These calculated values have been blurred a little, so none is exact

compound & space group & system & functional & remark & result \\
\hline
Ni & Fm-3m & Pd hopping via vacancies, fcc, on Ni's site, paired with a vacancy of Ni & approximate r2SCAN & - & migration barrier (in all three dimensions) 1.79 eV \\
BeO & P63mc & interstitial Ru, q = +2, wurtzite & approximate r2SCAN & - & migration energy (in all three dimensions) 3.32 eV \\
Al2O3 & - & interstitial Ga atom, q = +1, corundum & approximate r2SCAN & - & hopping barrier for long-range diffusion (in all three dimensions) 1.33 eV \\
fcc Pt & - & Mn_Pt + V_Pt complex & approximate r2SCAN & In r2SCAN the guest polarises the host, so that the supercell has 16 Bohr magnetons at the lowest form, and 8 at the saddle & rate-limiting migration barrier (in all three dimensions) 1.29 eV \\
GeO2 & P42/mnm & hafnium migration by the interstitial mechanism, rutile, charge +4 & approximate r2SCAN & In r2SCAN a form with the displaced host atom further from the guest, or the host further rearranged, lies up to 0.7 eV below the lowest compact form & energy barrier for diffusion (excluding formation) (along [0 0 1]) 2.17 eV \\
MgO & Fm-3m & carbon migration by the vacancy mechanism, rock-salt, on O's site, paired with a vacancy of O, charge -2 & approximate r2SCAN & - & migration barrier (in all three dimensions) 4.76 eV \\
BN & F-43m & interstitial arsenic diffusion, zinc-blende, charge +5 & approximate r2SCAN & In r2SCAN a form with the displaced host atom further from the guest, or the host further rearranged, lies up to 1.0 eV below the lowest compact form & migration enthalpy (in all three dimensions) 7.55 eV \\
CaF2 & Fm-3m & interstitial Pd carrying total charge +2, fluorite-type, unpaired electrons: 2 & approximate HSE06 & r2SCAN's barrier changed by -0.37 eV from the smaller supercell to the larger, so it may not be converged in the cell's size & migration enthalpy (in all three dimensions) 2.29 eV \\
In2O3 & - & interstitially diffusing Na [+1], bixbyite & approximate HSE06 & - & diffusion barrier (in all three dimensions) 0.66 eV \\
ZrO2 & - & Cu_int(+2), monoclinic, unpaired electrons: 1 & approximate HSE06 & - & kinetic barrier to long-range diffusion (in all three dimensions) 2.65 eV \\
Y3Al5O12 & - & Au_i^-1, garnet & approximate r2SCAN & r2SCAN's barrier changed by +0.37 eV from the smaller supercell to the larger, so it may not be converged in the cell's size; In r2SCAN a form with the displaced host atom further from the guest, or the host further rearranged, lies up to 0.9 eV below the lowest compact form & kinetic barrier to long-range diffusion (in all three dimensions) 0.8 eV \\
wurtzite GaN & - & Co(i) carrying total charge +1, unpaired electrons: 2 & approximate HSE06 & - & migration energy (within the (0 0 1) plane) 1.1 eV \\
zinc-blende GaAs & - & diffusing He interstitials in the 0 charge state & approximate r2SCAN & - & activation energy for migration (in all three dimensions) 0.87 eV \\